Machine-learning estimates, not calculations

| compound | space group | case | theory | remark | result |
|---|---|---|---|---|---|
| rutile SnO2 | - | first-neighbour pair formed by one In atom in place of a host Sn atom and the Mg-on-Sn substitution | estimated HSE06 | shallow levels aren't counted | position of the 0/-1 level above the VBM 1.02 eV |
| Hf0.5Zr0.5O2 in hafnia's polar orthorhombic form, with Hf and Zr in alternate (001) planes | - | Ga occupying one Zr site as a nearest neighbour of substitutional Br on the O site | ML-predicted HSE06 | - | association energy for Br_O(+3) + Ga_Zr(+1) → Br_O–Ga_Zr(+4) 1.56 eV |
| rutile GeO2 | P42/mnm | W on Ge's site next to interstitial F | surrogate HSE06 | shallow levels aren't counted | transition level above valence band (0/-1) 3.62 eV |
| bixbyite In2O3 | Ia-3 | complex of F on the O site and a C interstitial | estimated HSE06 | - | binding energy in the neutral charge state 0.38 eV |
| β-Si3N4 | - | Y_Si-H_i complex | ML-estimated HSE06 | - | binding energy (attraction positive) for Y_Si(0) + H_i(+1) → Y_Si–H_i(+1) 0.77 eV |
| HfO2 | Pca21 | Sc on the Hf site paired with a Ta atom occupying a Hf site | ML-estimated HSE06 | shallow levels aren't counted | -2/-4 ionization level above the VBM 5.41 eV |
| La2O3 | P-3m1 | vacancy-mediated Te_O (V_O partner) in the 0 charge state, hexagonal | estimated HSE06 | - | hopping barrier for long-range diffusion 3.29 eV |
| alpha-Al2O3 | R-3c | Lu-on-Al substitution directly beside the P_O substitutional defect | surrogate HSE06 | - | energy released by the reaction Lu_Al(0) + P_O(+1) → Lu_Al–P_O(+1) 0.49 eV |
| Ga2O3 | C2/m | vacancy-mediated phosphorus diffusion, β-phase, on O's site, paired with a vacancy of O, charge -1 | estimated r2SCAN | - | diffusion barrier 3.79 eV |
| rock-salt MgO | - | Ca on Mg's site next to I on O's site | estimated HSE06 | - | pair binding energy for a Fermi level at the conduction band's bottom 0.41 eV |
| LiTaO3 | R3c | Si migration by the interstitial mechanism, rhombohedral, charge +2 | surrogate r2SCAN | - | migration energy 1.58 eV |
| wurtzite AlN | - | B on Al's site next to Sb on Al's site | ML-estimated HSE06 | - | binding energy (positive if they attract) (Fermi level at the conduction band's bottom) 0.96 eV |